Estimates, from a fitted model

# ML-estimated formation enthalpy [eV atom⁻¹]; ML-estimated highest phonon frequency [cm^-1]
Li2In, -0.26, 367
Dy4Co2O9, -3.06, 690
CoBi, 0.10, 235
Rb3S10Sn2Tb3, -1.61, 363
Rb2KNdF6, -3.52, 437
Sm2ZnS4, -1.94, 349
Cr6S5, -0.76, 361
Tb2MnGa8, -0.46, 256
RuAs3 (P-1), -0.36, 315
Cu3Ti, -0.08, 278
Mo0.08W0.92N0.94, -0.30, 563
YRu2, -0.26, 269
V0.44Cr0.56O2 (P42/mnm), -2.37, 882
K2RuF6, -2.57, 603
Y3CuI11, -1.32, 194
RbMgBr3, -1.96, 279
Eu0.02Pb0.98O1.968 (P42/mnm), -0.99, 662
HoGa7O12, -2.47, 774
Mn2.4Zn0.6N1.95, -0.46, 598
Ba3O4, -2.59, 571
Sr0.2Eu1.6Se, -1.71, 148
Li2CuSnO4, -1.82, 679
RbFe(SO4)2, -1.77, 1256
chromium trihydride, 0.09, 1784
Tm2O (I4/mcm), -2.10, 335
BeP2, -0.44, 659
Gd3PtSi2, -1.02, 294
CuPH2, -0.03, 2038
BaNiI4, -1.10, 202
Sc4Sn, -0.51, 245
IF2, -1.20, 541
Cu3NiAs3, -0.11, 265